Machine-learning estimates, not calculations

Compound	Method	Remark	Work of separation [J/m²]
hexagonal AuSn(10-10) with a hexagonal ZrB2(11-20) overlayer	surrogate r²SCAN+rVV10	-	2.43
orthorhombic SrCaGe(101) with a rhombohedral As(0001) overlayer	surrogate r²SCAN+rVV10	this method failed a lab check: work of separation	0.96
rhombohedral TeO3(01-12) with a W(100) [Pm-3n] overlayer	surrogate r²SCAN+rVV10	this method failed a lab check: work of separation	7.13
trigonal PtSe2(0001) with a trigonal IrGe4(0001) overlayer	surrogate r²SCAN+rVV10	-	0.96
orthorhombic FeAs2(010) with a tetragonal TiSb2(101) overlayer	surrogate r²SCAN+rVV10	this method failed a lab check: work of separation	1.69
hexagonal CdSe(10-10) with a cubic BaS(100) overlayer	surrogate r²SCAN+rVV10	-	0.59
monoclinic BaBiO3(111) with an orthorhombic NiGe(101) overlayer	surrogate r²SCAN+rVV10	this method failed a lab check: work of separation	1.67
cubic SrS(100) with an orthorhombic ScGe2(001) overlayer	surrogate r²SCAN+rVV10	this method failed a lab check: work of separation	0.62
cubic CoAl(110) with a tetragonal Zr3Te(110) overlayer	surrogate r²SCAN+rVV10	-	3.95
tetragonal PtS(110) with an orthorhombic MgB7(001) overlayer	surrogate r²SCAN+rVV10	-	2.6
tetragonal NbRu(111) with an orthorhombic Ru4Si3(001) overlayer	surrogate r²SCAN+rVV10	-	5.28
Cmcm NbB(010) on P3221 SiO2(10-10)	surrogate r²SCAN+rVV10	this method failed a lab check: work of separation	3.58
tetragonal FeNi(101) with a tetragonal Mo2N(101) overlayer	surrogate r²SCAN+rVV10	-	4.56
orthorhombic ZnSiN2(100) with a cubic LaSn3(100) overlayer	surrogate r²SCAN+rVV10	this method failed a lab check: work of separation	2.09
tetragonal CuGaTe2(110) with a tetragonal Ni3P(110) overlayer	surrogate r²SCAN+rVV10	this method failed a lab check: work of separation	1.28
orthorhombic ScGe(010) with a cubic Al(111) overlayer	surrogate r²SCAN+rVV10	-	1.74